compound; method; remark; barrier height ΦBn [eV]
WS2 monolayer in contact with RuAl(110); ML-r2SCAN+rVV10 with HSE06 band edges; this method failed a lab check; 0.84
PdSe2 monolayer in contact with Ru(10-10); ML-r2SCAN+rVV10 with HSE06 band edges; this method failed a lab check; 1.16
SnSe monolayer in contact with TiN(110); ML-r2SCAN+rVV10 with HSE06 band edges; this method failed a lab check; 0.80
ZrSe2 monolayer in contact with TaSe2; ML-r2SCAN+rVV10 with HSE06 band edges; this method failed a lab check; 0.64
PbI2 monolayer in contact with RuO2(110); ML-r2SCAN+rVV10 with HSE06 band edges; this method failed a lab check; 1.17
WSi2N4 monolayer in contact with Rh(111); ML-r2SCAN+rVV10 with HSE06 band edges; this method failed a lab check; 1.37
monolayer GaSe on TaC(100); ML-r2SCAN+rVV10 with HSE06 band edges; this method failed a lab check; 0.38
MoSi2N4 monolayer in contact with Pt(110); ML-r2SCAN+rVV10 with HSE06 band edges; this method failed a lab check; 0.45